{"formula": "(011) Nb3ZnN surface", "sg": "Cmcm, No. 63", "xc": "ML-PBEsol", "work function [eV]": 4.01}
{"formula": "Hf4FeRu3", "sg": "Pmmm", "case": "(110) surface", "xc": "ML-RPBE", "adsorption energy of N by RPBE [eV]": -1.60}
{"formula": "AcGaO3", "sg": "Pm-3m", "xc": "ML-G0W0 with spin-orbit coupling", "predicted band gap [eV]": 5.20}
{"formula": "Fe2CrWO6", "sg": "P21/c", "case": "(010) surface", "xc": "ML-r2SCAN", "ionization potential [eV]": 4.45}
{"formula": "Dy7K2OI12", "sg": "P-1, No. 2", "xc": "ML-r2SCAN+rVV10", "remark": "4f levels left out", "predicted band gap [eV]": 0.46}
{"formula": "Si1−xGex (x = 0.84375)/AlAs heterojunction (substrate: Si0.5Ge0.5(001))", "xc": "ML-HSE06+SOC", "remark": "this method failed a lab check", "hole barrier from the first layer into the second [eV]": 1.07}
{"formula": "W-terminated W2B(001) (CuAl2 structure)–Os(0001) interface", "xc": "ML-r2SCAN+rVV10", "remark": "this method failed a lab check", "work of separation [J/m²]": 6.37}
{"formula": "MgZrO3", "sg": "Pnma, No. 62", "xc": "ML-r2SCAN", "remark": "without LO-TO splitting", "highest zone-center phonon frequency [cm⁻¹]": 748}